| Formula | Space group | Method | Predicted bandgap energy [eV] |
|---|---|---|---|
| Hf₃Os₄P₄ | Immm | ML-DFT (r2SCAN) | 0.00 |